These calculated values have been blurred a little, so none is exact.

For the GaAs/Al₀.₅₆₂₅Ga₀.₄₃₇₅P₀.₆₈₇₅Sb₀.₃₁₂₅ heterojunction on GaAs(001), approximate HSE06 + SOC gives the conduction band offset E_c(second layer) − E_c(first layer) as about 0.06 eV.
We report the approximate r2SCAN+rVV10 work of separation for TmIn₃ (110) deposited on YIr₂ (110) as 3.63 J/m².
Note that the approximate r2SCAN lowest obtained energy ΔE_min at 3.86 Å defect spacing and charge +1, measured from the closest-pair configuration for Zn on Al's site next to a vacancy of O in α-Al2O3 (R-3c) is about 0.62 eV.
What does approximate PBE0 give for the E_b ((Ca_Y–V_Y)⁻⁴ formed from Ca_Y⁻¹ + V_Y⁻³, positive means attraction) of Ca on Y's site next to a vacancy of Y in cubic Y2O3 (Ia-3) (remark: Ca_Y–v_Y(-4) may not be converged)? about -0.4 eV.
As for V_O-mediated Cl_O diffusion in monoclinic Al₂O₃ (C2/m, θ-phase, triply positive), the upper-bound migration barrier for 3D percolation with approximate r2SCAN comes out at 4.1 eV.
Applied to the 2D heterostructure HfNI/ZrNBr (remark: this method failed a lab check: barrier for holes), approximate r2SCAN+rVV10 with HSE06 band edges gives the valence band offset E_v(bottom layer) − E_v(top layer) as -2.44 eV.
Approximate r2SCAN 3D migration barrier for B migration by the interstitial mechanism in CdTe (F-43m, zinc-blende, charge +1): about 0.92 eV.
In approximate r2SCAN, the energy to move the impurity from the Si₀.₇₅Ge₀.₂₅ interior to the silicon interior associated with the Si-on-Si₀.₇₅Ge₀.₂₅(001) heterojunction with Be incorporated on an interfacial Ge or Si lattice site (1.66 × 10¹⁴ atoms per square centimeter) (remark: the alloy is an ordered stand-in) is about 0.38 eV.
At the approximate r2SCAN level, the E_seg at the most stable site for La in W at 850 K is about -3.8 eV.
For a system consisting of the HgₓZn₁₋ₓTe (x = 0.5)/CdTe heterojunction on CdTe(001), the approximate HSE06 + SOC valence band offset E_v(first layer) − E_v(second layer) is about 0.45 eV.
Within approximate r2SCAN+rVV10 with HSE06 band edges, the valence band offset E_v(bottom layer) − E_v(top layer) for the 2D heterostructure PtSeTe/PtSe₂ (remark: this method failed a lab check: barrier for holes) comes to about -0.81 eV.
The approximate r2SCAN+rVV10 value of the work of separation for Bi (0001) deposited on scheelite-structured PbWO₄ (001) (remark: this method failed a lab check: a work of adhesion's change between two substrates) is about 0.4 J/m².
Result for a nearest-neighbor Zr_Sc–Hᵢ pair in cubic Sc₂O₃ (Ia-3), approximate HSE06 level, E_b (neutral defects, positive means attraction): 3.9 eV.
